Approximate values from a learned model (not calculations)

* LiHfS<sub>2</sub> (10-11) (space group R3m, No. 160): ML-r2SCAN+rVV10 surface energy 0.82 J m-2
* Cu<sub>2</sub>CdSnSeS<sub>3</sub> (space group Cm, No. 8), for T = 300 K: ML-r²SCAN isotope-pure lattice thermal conductivity (LTC) 5.2 W/m·K
* Ge<sub>2</sub>TiO<sub>6</sub> (31-1) (space group P2<sub>1</sub>/c, No. 14): ML-r2SCAN+rVV10 VBM depth below vacuum 8.09 eV
* Hf<sub>2</sub>Cu/silicon(001) metal-semiconductor junction, with C segregation: ML-r²SCAN interfacial energy γ -0.07 J m-2
* Ga<sub>8</sub>SbAs<sub>7</sub> (space group Pc, No. 7), diffusion of interstitial Ga, path: the easiest: ML-r2SCAN+rVV10 on a learned potential's paths migration energy 0.58 eV
* RaGeN<sub>2</sub> (space group R-3m, No. 166): ML-r2SCAN+rVV10 formation energy from the elements -0.40 eV atom⁻¹
* InGa2Te4 (space group P1): ML-r2SCAN+rVV10 elastic shear modulus 14.1 GPa
* Zr<sub>6</sub>CdTl (space group Fm-3m, No. 225): ML-r²SCAN average linear thermal expansion coefficient at 300 K 8.6 ppm/°C
* TlICl<sub>4</sub> (space group Fddd, No. 70): ML-r2SCAN+rVV10 m<sub>e</sub>* 1.04 m0
* Ge<sub>0.24</sub>Si<sub>0.19</sub>Te<sub>0.3</sub>Se<sub>0.27</sub> glass: ML-r2SCAN+rVV10 (remark: a learned potential made the glass) elastic modulus (E) 21.7 GPa
* Ca(SCN)<sub>2</sub> (space group C2/c, No. 15), Li-on-Ca substitution: ML-r2SCAN with HSE06 band edges (remark: further charges may be stable) (1-/0) charge transition level above the VBM 1.05 eV
* SrHfSnS<sub>5</sub> (space group P2<sub>1</sub>2<sub>1</sub>2<sub>1</sub>, No. 19): ML-r2SCAN+D4 estimated band gap 1.37 eV